Machine-learning estimates, not calculations

{"compound": "Ru(0001) on a SnTe(100) substrate", "method": "ML-predicted r²SCAN+rVV10", "remark": "this method failed a lab check: work of separation", "interface separation energy [J/m²]": 2.2}
{"compound": "AgScO2(01-12) on a SiO2(001) [I-42d] substrate", "method": "ML-predicted r²SCAN+rVV10", "interface separation energy [J/m²]": 2.3}